formula; space group; theory; predicted band-gap energy [eV]
Mg56HfSi7N48; No. 22; ML-HSE06; 2.68